Values estimated by a neural network for possibly hypothetical materials:

When the CaBi₂/SiGe (110) interface is calculated with ML-r2SCAN with HSE06 band edges (remark: this method failed a lab check), the Ec − EF at the interface is 0.81 eV.

We ran ML-HSE06 hybrid DFT on monoclinic Hf₅Sn₂Pb₃O₂₀ [P2₁/c] (remark: without LO-TO splitting) and found that its ω_max(Γ) is 771 cm^-1.

We ran ML-r2SCAN meta-GGA on the (221) surface plane of tetragonal Gd₄Pd₃PtO₁₄ [P4₂/mmc] (from the bulk band edges) and found that its valence band maximum below the vacuum level is 5.63 eV.

When an a-Ta₀.₆La₀.₄O₂.₁ gate dielectric on 4H-SiC is calculated with ML-r2SCAN with hybrid band edges (remark: a learned potential made the glass; this method failed a lab check), the conduction band offset (barrier for electrons) is 0.40 eV.

We ran ML-r2SCAN meta-GGA on K/Li site exchange in monoclinic KLiPbO₂ [C2/m] (charge: 0) and found that its formation energy of a pair of neighbouring anti-site defects is 1.46 eV.

We ran ML-DFT (PBEsol) on tetragonal Hf₇Nb₂N₉ [P4₂/mcm] and found that its elastic shear modulus is 162 GPa.

We ran ML-r2SCAN+rVV10 with HSE06 band edges on a missing Tl atom in hexagonal Tl₂O₂ [P-62m] (optimal growth conditions for forming the defect) (remark: further charges may be stable) and found that its formation energy with the Fermi level at midgap is 2.53 eV.

We ran ML-r2SCAN meta-GGA on InAl(PO4)2 [C2/m] and found that its elastic shear modulus is 77 GPa.